Estimates, from a fitted model

# ML-estimated volume per atom [Å³]; ML-estimated highest optical phonon frequency [cm⁻¹]; ML-estimated heat of formation [eV/atom]; ML-estimated Debye temperature Θ_D [K]; ML-estimated bulk modulus B [GPa]
Mo$_{3}$Pr$_{5}$O$_{16}$ | 14.20 870 -3.02 360 100
LaH$_{6}$Cl$_{3}$O$_{3}$ | 13.76 2700 -1.60 280 28.7
GdAsS$_{4}$ | 23.4 450 -1.02 250 42.5
Ag$_{10}$TaB$_{3}$H$_{12}$S$_{18}$ | 17.11 2100 -0.32 180 23.7
HfIr$_{2}$O$_{11}$Sr$_{5}$ | 13.89 740 -2.62 360 140
Ag$_{2}$ZrCs$_{2}$S$_{4}$ | 28.3 380 -1.23 190 25.3
BH$_{3}$C$_{9}$Br$_{4}$N$_{2}$F$_{2}$ (#2) | 15.77 3300 -0.19 180 9.8
Hf$_{3}$H$_{15}$C$_{3}$S$_{4}$O$_{3}$ | 11.60 3000 -0.84 280 23.7
BaTbFeMnO5 (P4mm) | 13.25 670 -2.74 390 117
C6O2ClBrF4 | 14.83 2000 -0.73 190 8.7
ordered Cd$_{0.5}$Mg$_{0.5}$S | 23.6 350 -1.21 270 60
GaH$_{2}$Pb$_{3}$OF$_{9}$ (#2) | 13.33 1500 -2.23 230 45.3
Fe$_{2}$Zn$_{3}$La | 17.31 240 -0.19 280 81
Au$_{2}$Pd | 16.12 160 -0.09 210 174
NaBeCs5N2F4 | 24.2 880 -1.91 160 22.1
CdH6C6IBrO3 | 13.96 3200 -0.43 200 12.2